Throughout this document, values are a machine-learned model's estimates of what the named functional would produce, not calculations or measurements. Some random noise has been added.

Evaluating the pairwise binding energy for Na substituting for Ge and substitutional Au on the Si site on neighbouring sites in SiGe (F-43m) (remark: all defects neutral) with estimated HSE06 gives about 1.6 eV.
Estimated incremental binding energy (separate cluster and interstitial minus the combined complex, all neutral) for interstitial Ru attached to a vacancy whose nearest neighbours include two In in germanium (estimated HSE06): 2.2 eV.
In this work, the trapping energy (energy released when the neutral cluster binds one more neutral interstitial) for an interstitial Ru atom held at the vacancy-centred Sb2V cluster in silicon at the estimated HSE06 level is about 3.1 eV.
Method: estimated HSE06; property: capture energy (drop in energy on adding one neutral interstitial to the neutral cluster); structure: the Au_i defect added to the vacancy-dopant cluster BiV in germanium; value: 3.7 eV.
Modelling a single Be atom replacing Ge in the first coordination shell of an interstitial Cu atom in Ge (Fd-3m) with estimated HSE06, one finds that the pairing energy (isolated neutral defects minus neutral pair, positive if bound) is 1.3 eV.
The attachment energy (one extra neutral interstitial joining a neutral cluster, positive if bound) that estimated HSE06 assigns to the complex formed when an extra Zr atom between lattice sites joins the Sb3V cluster in Si is about 2.3 eV.
Estimated HSE06 pair binding energy (neutral charge states, negative if unbound) for a complex of O on the Ge sublattice and interstitial H at nearest-neighbour separation in Ge: about 1.90 eV.
Turning to P substituting for Ge adjacent to Hf at an interstitial site in Ge (Fd-3m) (remark: all defects neutral), the estimated HSE06 pair binding energy amounts to about 1.0 eV.
Going by estimated HSE06, the trap binding energy (last interstitial only, all species neutral, positive if trapped) for the defect in Si made by adding an interstitial W atom to the P4V cluster should be 1.45 eV.
